# Output of a DFT surrogate for known or invented materials (not calculations)

When VMn₂Ni₃B₃ (space group Pmma, orthorhombic) is calculated with ML-r2SCAN, the shear modulus is 136 GPa.

When a (001) slab of Sr₂Ge₂O₇(O₂) (space group C2/c, monoclinic) (from the bulk band edges) is calculated with ML-HSE06, the valence band maximum below the vacuum level is 6.96 eV.